Au4Ba3 (space group R-3) by ML-DFT-r2SCAN → plasma frequency 2.38 eV
non-crystalline 81La2O3·19Lu2O3 by ML-r²SCAN+rVV10 (remark: a learned potential made the glass) → Young's modulus 81 GPa
Ca2ZnN2(001) (I4/mmm) on a LaCuO2(11-20) (R-3m) substrate by ML-r²SCAN+rVV10 (remark: this method failed a lab check) → work of separation 1.14 J/m²
BaSrSb2As6 (space group P63/mmc) by ML-r²SCAN+rVV10 → estimated band gap 0.00 eV
NaScSe2 (space group R-3m) by ML-r²SCAN+rVV10 → electron effective mass 0.68 electron masses
Al3As4Ca3InN2 (space group Cc) by ML-DFT-r2SCAN → hole mass 0.53 m_e
amorphous SiO2/HfO2 with an oxide layer of 50% Ba and 50% Ho by ML-DFT-r2SCAN (remark: a learned potential made the glass; this method failed a lab check; the HfO2 is largely crystalline) → threshold shift -0.921 V
La7S42Tb24Te6Y (space group P2_1/m) by ML-r²SCAN and PBEsol → electronic permittivity 7.70
AlPPd5(001) (space group P4/mmm) by an ML model of the study of adsorption in HSE06+D4 (starting from r²SCAN's structures) → adsorption energy of H by HSE06+D4 -0.67 eV
Cs10Na5S12Se8Ta5 (space group P4_2/nnm) by ML-r²SCAN+rVV10 → bulk modulus 18.2 GPa
CdF4Mg (space group Pnma) by ML-DFT-r2SCAN (remark: without LO-TO splitting) → highest zone-center phonon 529 cm⁻¹
Ag2Ga2SSe3 (space group C2), Mn_Ga center by an ML model of the study of a defect (r²SCAN, against HSE06's band edges) (remark: further charges may be stable) → defect's formation energy in mid-gap, under the growth that favours it 0.27 eV
BeCdSe3Zn (space group C222_1) by ML-DFT-r2SCAN → shear modulus 29.2 GPa
PtTe5(10-1) (space group P2_1/m) by ML-RPBE → adsorption energy of COOH by RPBE 0.40 eV
Ba2Pd6SiZn (space group I4/mmm) by ML-DFT-r2SCAN → plasma frequency 3.07 eV
Ba2Nb10O32Ta5 (space group P-1) by ML-DFT-r2SCAN → bulk modulus 153 GPa
AlN(10-10) covered by RhAs by ML-r²SCAN with HSE06 band edges (remark: this method failed a lab check) → electron barrier 2.92 eV
InO3Rh (space group C2/m) by ML-DFT-r2SCAN → shear modulus 58 GPa
O8Pb2Ti3(10-2) (space group P2_1/m), from the bulk band edges by ML-DFT-r2SCAN → ionization energy 5.39 eV
Ti3SiC2(0001) (P6_3/mmc) on an AlInN2(010) (Pmc2_1) [wurtzite (10-10)] substrate by ML-r²SCAN+rVV10 (remark: this method failed a lab check) → work of separation 3.95 J/m²
RuScSn (space group I4/mmm) by ML-DFT-r2SCAN → bulk modulus 104 GPa
BaCuIn2Ge (space group I4mm), Cu and Ge on each other's sites, charge: 0 by ML-DFT-r2SCAN → energy to exchange two nearby atoms 0.52 eV
diamond(111) covered by Gd5Si3 by ML-r²SCAN with HSE06 band edges (remark: this method failed a lab check; 4f levels left out) → electron barrier 3.98 eV
Ag(100)–GaTe monolayer interface by ML-r²SCAN+rVV10 with HSE06 band edges (remark: this method failed a lab check) → electron barrier 0.45 eV
Bi2Sn3Te6 (space group R3m), neutral Vac_Sn center, Sn-rich limit by ML-r²SCAN+rVV10 → formation energy 0.30 eV
non-crystalline Hf0.52Al0.32La0.16O1.258N0.334 by ML-r²SCAN+rVV10 (remark: a learned potential made the glass) → formation energy -3.13 eV/atom
KNa4MgVNi14O32 (space group P-1) by ML-DFT-r2SCAN → static dielectric constant 10.7
ZrFe2Tc3Pt3W12 (space group P4/mmm) by ML-DFT-r2SCAN → formation energy -0.08 eV per atom
non-crystalline 58SiO2·13.6Lu2O3·9.9B2O3·18.5GeO2 by ML-r²SCAN with HSE06's shift (remark: a learned potential made the glass; this method failed a lab check) → estimated Tauc gap 5.81 eV
Al2Pd5Y (space group I4/mmm) by ML-DFT-r2SCAN → estimated band gap 0.00 eV
Al3Pd5(100) (space group C2/m) by ML-DFT-r2SCAN → work function 4.47 eV
Co2ScSi2Ti(101) (space group P2_1/m) by ML-DFT-r2SCAN → work function 3.65 eV